According to ML-r2SCAN+rVV10, YbKBr3 (space group No. 84) has an electron effective mass along [001] of 0.35 m_e.
According to ML-r2SCAN+rVV10, SnLa2P (space group No. 63) has a solar-weighted absorptance of an optically thick sample of 59.6 %.
According to ML-r2SCAN+rVV10, PTeO (space group No. 4) has a phonon free energy at 50 K of 55.1 meV per atom.
At the ML-DFT-r2SCAN level, Zn2Ag7Y3 (space group No. 139) shows a −ε1/ε2 at 633 nm of 0.78.
According to ML-DFT-r2SCAN, VNi3Te2S2 (space group No. 35) has a solar-weighted absorptance of an optically thick sample of 56.0 %.
According to ML-DFT-r2SCAN, Co12Mn3Si3O23 (space group No. 2) has an energy of the lowest non-ferromagnetic order relative to the ferromagnetic state of -60 meV per magnetic atom.
At the ML-DFT-r2SCAN level, Ag9GaMgSr2Ge (space group No. 8) shows a volume-normalised absorption cross-section of a small spherical particle in water over 700–1350 nm of 4.32 μm²/μm³.
At the ML-r2SCAN+rVV10 shifted to the HSE06 gap level, WTl2O6 (space group No. 13) shows an optical anisotropy Δn in the long-wavelength limit of 0.133.
According to ML-DFT-r2SCAN, CaSnO3 (space group R-3) has an electron effective mass along [001] of 0.41 m_e.
At the ML-r2SCAN+rVV10 level, N2H8PdBr6 (space group No. 14) shows a stiffness matrix element C66 of 10.3 GPa.
At the ML-DFT-r2SCAN level, ZrFeNi6 (space group P4/mmm) shows an unscreened intraband plasma energy of 3.18 eV.
According to ML-r2SCAN+rVV10, UCs2O2F4 (space group No. 12) has a vl of 2.82 km s⁻¹.